Estimates, from a fitted model

# ML-estimated static permittivity; ML-estimated melting point [kelvin]; ML-estimated fundamental gap [electronvolts]; ML-estimated enthalpy of formation [eV/atom]; ML-estimated total thermal conductivity [W/(m K)]
BaSi(BO3)2 (space group R-3), 8.4 1459 7.29 -3.07 4.10
VCoTeO6 (space group P21212), 12.2 1066 2.20 -1.64 2.68
Cd0.6Ca0.4SiSnO5, 11.1 1721 4.60 -2.49 2.26
DyTiNbO6 (dysprosium titanium niobium oxide), 27.0 2009 3.62 -3.36 2.21
KNdSn2O6 (potassium neodymium tin oxide), 17.7 1979 3.95 -2.51 4.20
Ga4Fe3P3O18, 9.3 1370 2.82 -2.21 4.52
RbCdP3O9, 6.2 1220 6.01 -2.37 1.67
Ba4GdTaAg12O14, 15.3 1314 2.24 -1.51 0.65
SmReNbO6 (samarium rhenium niobium oxide), 30.5 1806 1.41 -2.75 2.32
Rb3Ni2F7 (rubidium nickel fluoride), 5.7 1237 5.07 -2.65 2.56
TcFe3O8, 16.3 1412 1.69 -1.61 5.3
Li3.12PH0.05O3.95, 5.8 1346 8.03 -2.68 3.44
Cu2Re2P4Zn4O23, 7.8 1231 2.79 -1.98 2.38
Hf2.85Zr0.15N4 (hafnium zirconium nitride), 46.0 2676 1.86 -1.80 4.21
Ba2NiSO6, 10.8 1675 3.94 -2.39 2.51
K2Ni3O4 (potassium nickel oxide), 9.0 1522 1.97 -1.38 4.56